ML-DFT-r2SCAN gives the CuZnOs$_4$Zr$_2$ (001) surface [No. 123] an E$_{vac}$ − E$_F$ of 4.15 eV.
ML-r²SCAN+rVV10 gives the Nb$_2$CS$_2$/single-layer BiOI contact a rigid work of separation of 0.26 J/m^2.
ML-DFT-r2SCAN gives ordered ZnGe$_{0.5}$Si$_{0.5}$N$_2$ [No. 4] a Tr(κ$_L$)/3 of the isotopically pure material at 300 K (BTE, r2SCAN functional) of 53 W/m·K.
ML-DFT-r2SCAN predicts that Sn$_2$Pt$_2$Mg [No. 59] has an ω$_p$ of 5.34 eV.